# A fitted model's guesses for known or invented materials

monoclinic Gd₂W₄S₁₅ [P2₁/c], for T = 300 K by ML-r²SCAN -> phonon frequency below which 90% of the heat is carried 71 1/cm
monoclinic HgZn₂Se₃ [Cc], for T = 300 K by ML-r²SCAN -> phonon frequency below which 90% of the heat is carried 93 1/cm
CaTm2Te4 [Pnma], at 300 K by ML-r²SCAN -> phonon frequency below which 90% of the heat is carried 78 1/cm
Ba4ScBiAs4 [P-1], at 300 K by ML-r2SCAN+rVV10 -> phonon frequency below which 90% of the heat is carried 80 1/cm
orthorhombic PdCr₂O₆ [Pnnm], for T = 300 K by ML-r2SCAN+U -> phonon frequency below which 90% of the heat is carried 204 1/cm
Al5Co2SbO13 [I41md], at 300 K by ML-r²SCAN -> phonon frequency below which 90% of the heat is carried 233 1/cm
rhombohedral ZnInSbTe [R3m], for T = 300 K by ML-r2SCAN+rVV10 -> phonon frequency below which 90% of the heat is carried 72 1/cm
orthorhombic BaZn₂O₃ [Immm], for T = 300 K by ML-r²SCAN -> phonon frequency below which 90% of the heat is carried 235 1/cm
orthorhombic GeWO₅ [Ima2], for T = 300 K by ML-r²SCAN -> phonon frequency below which 90% of the heat is carried 218 1/cm
tetragonal barium metatantalate [P4₂/mnm], for T = 300 K by ML-r²SCAN -> phonon frequency below which 90% of the heat is carried 279 1/cm
triclinic K₂Li₁₄Pb₃S₁₄ [P1̄], for T = 300 K by ML-r²SCAN -> phonon frequency below which 90% of the heat is carried 137 1/cm
AcAg3SF5 [P4/nnc], at 300 K by ML-r²SCAN -> phonon frequency below which 90% of the heat is carried 173 1/cm
cubic MgTiRhAl [F4̄3m], for T = 300 K by ML-r²SCAN -> phonon frequency below which 90% of the heat is carried 175 1/cm
ZrTa2O7 [P1], at 300 K by ML-r²SCAN -> phonon frequency below which 90% of the heat is carried 216 1/cm
tetragonal calcium metaantimonate [P4₂/mnm], for T = 300 K by ML-r²SCAN -> phonon frequency below which 90% of the heat is carried 205 1/cm
HfZrPdS6 [P-1], at 300 K by ML-r2SCAN+rVV10 -> phonon frequency below which 90% of the heat is carried 117 1/cm
tetragonal CaFe₆TcO₈ [P4/mmm], for T = 300 K by ML-r2SCAN+U -> phonon frequency below which 90% of the heat is carried 222 1/cm
rhombohedral HgGa₄Sb₄Se [R3m], for T = 300 K by ML-r2SCAN+rVV10 -> phonon frequency below which 90% of the heat is carried 99 1/cm
tetragonal ordered Cd₀.₈Hg₀.₂Te [I4̄], for T = 300 K by ML-r2SCAN+rVV10 -> phonon frequency below which 90% of the heat is carried 62 1/cm
rhombohedral TlNbI₆ [R3], for T = 300 K by ML-r2SCAN+rVV10 -> phonon frequency below which 90% of the heat is carried 81 1/cm
orthorhombic MgCaZnBi₂ [Cmc2₁], for T = 300 K by ML-r2SCAN+rVV10 -> phonon frequency below which 90% of the heat is carried 76 1/cm
rhombohedral Sb₂SeS₂ [R3̄m], for T = 300 K by ML-r2SCAN+rVV10 -> phonon frequency below which 90% of the heat is carried 133 1/cm
monoclinic KMo₂(PO₄)₃ [C2], for T = 300 K by ML-r2SCAN+U -> phonon frequency below which 90% of the heat is carried 290 1/cm
Be2CdSiTe4 [I-42m], at 300 K by ML-r2SCAN+rVV10 -> phonon frequency below which 90% of the heat is carried 92 1/cm
NiMnV(PO4)2F2 [P-1], at 300 K by ML-r2SCAN+U -> phonon frequency below which 90% of the heat is carried 256 1/cm
tetragonal yttrium oxyfluoride [P4₁2₁2], for T = 300 K by ML-r2SCAN+U -> phonon frequency below which 90% of the heat is carried 231 1/cm
monoclinic La₁₅Ni₈O₃₂ [Cm], for T = 300 K by ML-r2SCAN+U -> phonon frequency below which 90% of the heat is carried 243 1/cm
monoclinic manganese(II) orthosilicate [Cc], for T = 300 K by ML-r2SCAN+U -> phonon frequency below which 90% of the heat is carried 155 1/cm
monoclinic HfAlI₂O₂ [Cm], for T = 300 K by ML-r2SCAN+U+rVV10 -> phonon frequency below which 90% of the heat is carried 201 1/cm
Sr2Nb2O7 [Ama2], at 300 K by ML-r²SCAN -> phonon frequency below which 90% of the heat is carried 334 1/cm
monoclinic PbBiF₇ [P2₁], for T = 300 K by ML-r²SCAN -> phonon frequency below which 90% of the heat is carried 277 1/cm
monoclinic Ag₃SbP₇ [P2₁/m], for T = 300 K by ML-r²SCAN -> phonon frequency below which 90% of the heat is carried 117 1/cm